Estimated by a model fitted to DFT

surrogate r2SCAN+rVV10 run on Im-3m Cr(100) on Fddd RuGa2(010) (remark: this method failed a lab check: work of separation) finished: ideal work of separation (W_sep) = 2.92 J/m^2
surrogate r2SCAN+rVV10 run on Ni2B(101)/Ti(0001) interface (remark: this method has passed no lab check, and failed one on pairs that react) finished: separation work = 5.33 J/m^2
surrogate r2SCAN+rVV10 run on hexagonal MoS2(0001) on tetragonal BaTiO3(110) finished: ideal work of separation (W_sep) = 0.34 J/m^2
surrogate r2SCAN+rVV10 run on Nb3Te(110) on Na2S(110) (remark: this method failed a lab check: work of separation) finished: ideal work of separation (W_sep) = 1.33 J/m^2
surrogate r2SCAN+rVV10 run on C54-structured TiSi2(010)/TiAl(101) interface (remark: this method has passed no lab check, and failed one on pairs that react) finished: separation work = 3.34 J/m^2
surrogate r2SCAN+rVV10 run on VTc(110) on HfS2(0001) (remark: this method failed a lab check: work of separation) finished: ideal work of separation (W_sep) = 1.77 J/m^2
surrogate r2SCAN+rVV10 run on hexagonal YSi2(11-20) on Nb3S4(11-20) finished: ideal work of separation (W_sep) = 0.99 J/m^2
surrogate r2SCAN+rVV10 run on AgCuS(001) on trigonal La2O3(0001) finished: ideal work of separation (W_sep) = 0.86 J/m^2
surrogate r2SCAN+rVV10 run on ZrB12(100) on YZn(110) finished: ideal work of separation (W_sep) = 3.57 J/m^2
surrogate r2SCAN+rVV10 run on P63/mmc Tc(10-10) on Fm-3m LaMg3(100) finished: ideal work of separation (W_sep) = 2.86 J/m^2
surrogate r2SCAN+rVV10 run on I-42d CdGeAs2(100) on I-42d MgGeAs2(100) finished: ideal work of separation (W_sep) = 1.08 J/m^2
surrogate r2SCAN+rVV10 run on Tc(10-10) on cubic CdSe(110) (remark: this method failed a lab check: work of separation) finished: ideal work of separation (W_sep) = 1.88 J/m^2
surrogate r2SCAN+rVV10 run on Cmcm YGe(001) on Pnma LaAsTe(001) (remark: this method failed a lab check: work of separation) finished: ideal work of separation (W_sep) = 1.12 J/m^2
surrogate r2SCAN+rVV10 run on Cmcm FeAl6(001) on Fm-3m Co(100) finished: ideal work of separation (W_sep) = 4.45 J/m^2
surrogate r2SCAN+rVV10 run on HfSiO4(100)/Pd(001) interface (remark: this method failed a lab check: a work of adhesion's change between two substrates) finished: separation work = 1.08 J/m^2
surrogate r2SCAN+rVV10 run on PdCoO2(01-15) on Nb4N5(001) finished: ideal work of separation (W_sep) = 2.41 J/m^2
surrogate r2SCAN+rVV10 run on K-terminated KMgF3(001)/Tl(0001) interface (remark: this method failed a lab check: a work of adhesion's change between two substrates) finished: separation work = 0.25 J/m^2
surrogate r2SCAN+rVV10 run on BaMgF4(010) on cubic GeTe(100) finished: ideal work of separation (W_sep) = 0.33 J/m^2
surrogate r2SCAN+rVV10 run on GaSb(110) on cubic GaN(110) finished: ideal work of separation (W_sep) = 1.31 J/m^2
surrogate r2SCAN+rVV10 run on VP(10-10) on Y2C(0001) finished: ideal work of separation (W_sep) = 2.69 J/m^2
surrogate r2SCAN+rVV10 run on Mo3B2(110) on Y5Si3(10-10) finished: ideal work of separation (W_sep) = 4.31 J/m^2
surrogate r2SCAN+rVV10 run on Mo2B(211) on ErMg(100) finished: ideal work of separation (W_sep) = 3.37 J/m^2
surrogate r2SCAN+rVV10 run on rock-salt NbN(100) on ZnSe2(100) (remark: this method failed a lab check: work of separation) finished: ideal work of separation (W_sep) = 1.43 J/m^2
surrogate r2SCAN+rVV10 run on Fm-3m Pt(100) on Cmcm Sr3Sn2O7(100) (remark: this method failed a lab check: work of separation) finished: ideal work of separation (W_sep) = 1.25 J/m^2